These calculated values have been blurred a little, so none is exact.

Note on cubic Si(110) on orthorhombic MoO3(100): conduction-band offset (Si minus MoO3) with approximate r2SCAN+rVV10 with HSE06 band edges is about 0.14 eV.
With exchange and correlation described by approximate HSE06 hybrid DFT, the metastable trap depth E_c − E_t (0/−) for P substituting for Si adjacent to F substituting for O in sinoite (Si2N2O) is 0.77 eV.
Turning to RuAl(110) in contact with rock salt-structured CaO(001), the approximate r2SCAN+rVV10 with HSE06 band edges n-type Schottky barrier height amounts to 1.96 eV.
Within the approximate r2SCAN+rVV10 with HSE06 band edges approximation, the valence-band offset (Mo0.5W0.5S2 minus InSe) for an InSe/Mo0.5W0.5S2 heterobilayer (remark: this method failed a lab check: barrier for holes) takes the value about 0.6 eV.
For Cu(111)/single-layer HfS2 (remark: this method failed a lab check: a barrier's change between two contacts, against spectra), approximate r2SCAN+rVV10 with HSE06 band edges gives the n-type Schottky barrier height as 0.3 eV.
Approximate r2SCAN+rVV10 predicts the W_sep for the orthorhombic Sr2Ta2O7(010)/cubic TiCoSb(110) interface to be about 0.85 J/m2.
The metastable trap depth E_c − E_t (−/2−) that approximate HSE06 hybrid DFT assigns to a vacancy on the Ga sublattice adjacent to Ti substituting for Ga in monoclinic Ga2O3 is 2.8 eV.
Our approximate HSE06+SOC estimate of the conduction-band offset (In0.0625Al0.9375As minus AlAs0.875P0.125) for AlAs0.875P0.125/In0.0625Al0.9375As on Al0.875Ga0.125As(110) is about 0.0 eV.
[approximate r2SCAN meta-GGA] The energy barrier for three-dimensional migration for migration of the Hf interstitial in zincblende ZnSe (q=+4) (remark: In r2SCAN a form with the displaced host atom further from the guest, or the host further rearranged, lies up to 0.1 eV below the lowest compact form) is about 1.04 eV.
Approximate HSE06 hybrid DFT | Ta migration by the interstitial mechanism in CaF2 (Fm-3m, fluorite-type, charge +2, unpaired electrons: 1) | energy barrier for three-dimensional migration | about 2.7 eV
Result for a Σ = 5 (310) boundary in rhodium containing boron in interstitial void 1, approximate r2SCAN (VASP, on a learned potential's structure, cutoff ev: 450, mesh ang: 32, semicore: True) level, grain boundary segregation energy per defect: -1.02 eV.
With exchange and correlation described by approximate r2SCAN meta-GGA, the solute–vacancy pair binding energy (negative = repulsive) for V_Al-mediated Mg_Al diffusion in fcc Al is 0.04 eV.
Method: approximate r2SCAN meta-GGA; property: energy to transfer the dopant from the Si0.75Ge0.25 interior to the interface; structure: the Si/Si0.75Ge0.25(001) heterostructure with Mg replacing an interfacial Ge or Si atom (0.83×10¹⁴/cm²) (remark: the alloy is an ordered stand-in); value: about 0.02 eV.
